ML-DFT (r2SCAN) gives InMg5S8 (Cm) an estimated band gap of 0.5 eV.

ML-r2SCAN+rVV10 gives Cd2SeS (P3m1) (remark: without LO-TO splitting) a highest phonon wavenumber at q = 0 (without LO–TO splitting) of 270 cm^-1.

ML-DD-RSH-CAM predicts that V on Mg's site in SrLaMgTaO6 (Pc) (remark: further charges may be stable) has a (0/+1) thermodynamic transition level above the valence band edge of 4.6 eV.

ML-r2SCAN+rVV10 gives a Pmc2<sub>1</sub> AlGaN<sub>2</sub>(010) [wurtzite (10-10)]/Fm-3m NaCl(110) junction (remark: this method failed a lab check) a work of separation per unit area of 0.7 J/m^2.

ML-hybrid DFT (HSE06) predicts that trigonal W<sub>2</sub>MoSe<sub>6</sub> (P3m1) has an estimated band gap of 1.5 eV.

ML-r2SCAN with HSE06 band edges gives a SrGe/BAs(110) stack (remark: this method failed a lab check) an electron Schottky barrier of 1.4 eV.

ML-DFT (r2SCAN) predicts that amorphous SiO2/HfO2 with an oxide layer of 75% Lu and 25% Be (remark: a learned potential made the glass; this method failed a lab check; the HfO2 is largely crystalline) has a ΔV<sub>th</sub> of -0.20 V.

ML-hybrid DFT (HSE06) predicts that hexagonal SnMoN<sub>2</sub> (P6<sub>3</sub>/mmc) has an estimated band gap of 0.0 eV.

ML-r2SCAN+U predicts that orthorhombic RbLiMnO<sub>2</sub> (Cccm) has a bulk modulus K of 57 GPa.

ML-r2SCAN+rVV10 with HSE06 band edges predicts that I4/mmm KrF2(112) on Pm-3m CsCl(110) has a valence band offset ΔE<sub>v</sub> (positive if lower in CsCl) of -2.5 eV.

ML-RPBE predicts that the (10-11) surface plane of rhombohedral Co<sub>3</sub>CrAlSi<sub>3</sub> (R3) has a RPBE adsorption energy of C of 2.3 eV.

ML-DFT (r2SCAN) gives cubic Rb<sub>2</sub>Sr<sub>2</sub>W<sub>3</sub>O<sub>12</sub> (P2<sub>1</sub>3) an estimated band gap of 5.2 eV.

ML-DFT (r2SCAN) predicts that a crystalline CaWN<sub>2</sub> gate on a-Al<sub>2</sub>O<sub>3</sub> (remark: a learned potential made the glass; this method failed a lab check) has an effective work function of 3.5 eV.

ML-DFT (r2SCAN) gives orthorhombic SrZnSc<sub>3</sub> (Cmcm) a ΔE<sub>f</sub> of 0.0 eV per atom.

ML-DFT (r2SCAN) predicts that amorphous Hf-Mg-Nb-O (cation ratio Hf:Mg:Nb = 59:35:6) (remark: a learned potential made the glass) has a static dielectric constant of 17.

ML-hybrid DFT (HSE06) gives the (510) surface of MnSe2O5 (C2/c) (from the bulk band edges) an ionization energy of 6.1 eV.

ML-DFT (r2SCAN) predicts that Ca3MgRh8 (R3m) has a plasma frequency of 4.4 eV.

ML-DFT (r2SCAN) gives a neutral Ir-site vacancy (VIr) in monoclinic Cr<sub>2</sub>NiIr<sub>2</sub> (C2/m) (μ_Ir at the Ir-rich limit) a formation energy E<sub>f</sub> of 2.4 eV.

ML-hybrid DFT (HSE06) predicts that the (120) surface plane of orthorhombic Cu<sub>2</sub>SrGeS<sub>4</sub> (Pmn2<sub>1</sub>) (from the bulk band edges) has an ionization energy of 5.2 eV.

ML-hybrid DFT (HSE06) predicts that Al on Mg's site in MgGa2GeN4 (I-42m) (remark: further charges may be stable) has a (0/+1) thermodynamic transition level above the valence band edge of 3.5 eV.

ML-DFT (r2SCAN) gives the (110) surface plane of orthorhombic Cs<sub>2</sub>(NO<sub>3</sub>)Br (Imm2) (from the bulk band edges) an ionization energy of 5.5 eV.

ML-r2SCAN+rVV10 gives a P6/mmm TaB<sub>2</sub>(10-11)/Fm-3m ThP(100) junction, fit 2 (remark: this method failed a lab check) a work of separation per unit area of 1.9 J/m^2.

ML-evGW0 predicts that orthorhombic RaCd<sub>2</sub>O<sub>3</sub> (Imm2) has an estimated band gap of 1.8 eV.

ML-HSE06 with spin–orbit coupling gives the CdTe<sub>0.9375</sub>S<sub>0.0625</sub>–Mg<sub>0.8125</sub>Zn<sub>0.1875</sub>Te heterointerface grown on CdTe(001) (remark: this method failed a lab check) a valence band offset ΔE<sub>v</sub> (positive if lower in Zn<sub>0.1875</sub>Mg<sub>0.8125</sub>Te) of 0.5 eV.